Surrogate-model predictions

{"compound": "2H-WSe₂", "space_group": "#194", "system": "defect pair of substitutional iron on the tungsten site and substitutional zirconium on the tungsten site (Fe_W–Zr_W)", "method": "ML-predicted HSE06", "binding energy (positive if they attract) (between neutral defects) [eV]": 0.22}
{"compound": "BN", "space_group": "#216", "system": "defect pair of substitutional tin on the boron site and an interstitial potassium atom (Sn_B–Kᵢ)", "method": "ML-predicted HSE06", "binding energy (positive if they attract) (Fermi level at mid-gap) [eV]": -0.75}
{"compound": "ZnSe", "system": "diffusion of interstitial bromine, singly negative", "method": "estimated HSE06", "migration barrier [eV]": 0.87}
{"compound": "Y₂O₃", "space_group": "#206", "system": "diffusion of interstitial manganese, bixbyite, singly positive", "method": "estimated r²SCAN", "migration barrier [eV]": 0.8}
{"compound": "TiO₂", "space_group": "#141", "system": "diffusion of interstitial phosphorus, anatase, singly positive", "method": "ML-predicted r²SCAN", "migration barrier [eV]": 1.42}
{"compound": "Ge", "system": "diffusion of germanium-site barium via germanium vacancies, doubly negative", "method": "ML-estimated r²SCAN", "migration barrier [eV]": 2.21}
{"compound": "zinc-blende InP", "space_group": "F-43m", "system": "Mo on In's site next to Zn on In's site", "method": "ML-HSE06", "binding energy (positive if they attract) (Mo_In(+1) + Zn_In(-1) → Mo_In–Zn_In(0)) [eV]": 0.31}
{"compound": "GaP", "system": "defect pair of substitutional aluminum on the gallium site and substitutional zinc on the gallium site (Al_Ga–Zn_Ga)", "method": "ML-HSE06", "binding energy (positive if they attract) (Fermi level at the conduction band's bottom) [eV]": 0.01}
{"compound": "molybdenite (MoS₂)", "space_group": "#194", "system": "defect pair of substitutional arsenic on the molybdenum site and substitutional indium on the molybdenum site (As_Mo–In_Mo)", "method": "ML-estimated HSE06", "remark": "shallow levels aren't counted", "transition level above valence band (-2/-3) [eV]": 1.11}
{"compound": "MgO", "system": "diffusion of interstitial iron, triply positive", "method": "ML-estimated HSE06", "migration barrier [eV]": 0.76}
{"compound": "rutile SnO₂", "system": "defect pair of substitutional bromine on the oxygen site and substitutional calcium on the tin site (Br_O–Ca_Sn)", "method": "estimated HSE06", "binding energy (positive if they attract) (between neutral defects) [eV]": 3.48}
{"compound": "zircon-type HfSiO₄", "system": "defect pair of substitutional barium on the silicon site and substitutional nitrogen on the oxygen site (Ba_Si–N_O)", "method": "surrogate HSE06", "binding energy (positive if they attract) (Ba_Si(0) + N_O(+1) → Ba_Si–N_O(+1)) [eV]": 3.2}